A fitted model's guesses for possibly hypothetical materials (not first-principles results).

crystal, space group, system, theory, remark, result
I4/mcm Co2B(110) on P4/mbm RbAlF4(001), -, -, ML-r2SCAN+rVV10, this method failed a lab check, work of separation 0.26 J/m²
MnTaN, P3m1, "neutral vacancy on the nitrogen sublattice, N-rich", ML-r2SCAN, -, formation energy 2.29 eV
amorphous Ge23.6Na9.5Ti5O61.9, -, -, ML-r2SCAN with HSE06's shift, a learned potential made the glass; this method failed a lab check, predicted Tauc gap 4.52 eV
chalcopyrite CaGeN2 (100)/cubic PbS (111), -, -, ML-r2SCAN+rVV10 with HSE06 band edges, -, valence offset (film less substrate) -1.13 eV